Estimates, from a fitted model

ML-estimated compression modulus [GPa]:
K3Ca4Sn2F15, 43
hexagonal MnRu6 (P63/mmc, no. 194), 280
RbSi2Ag3Se3S3, 38
Be0.98Fe0.02O, 210
ScPbS, 58
Nd2Ca2Si7, 71
Li2CrO3, 100
Sr3Fe4O9, 120
Si12W, 120
Ba5Co2Li4 (P4/ncc), 13
Sr14RuCl18O7, 42
CrPIr, 210
CsKF2, 29
Er4I9Br3, 15
Sr10(PO4)6(OH)2, 80
SiO, 39
MnNi2O3, 170
CrSnO3, 110
EuIn3, 48
KBe2Ga1.5B1.5O7, 66
CsSiTe, 19
hexagonal TiNbAlB (P63/mmc, no. 194), 160
GdB2Pd2C, 180
SmRu4As12, 130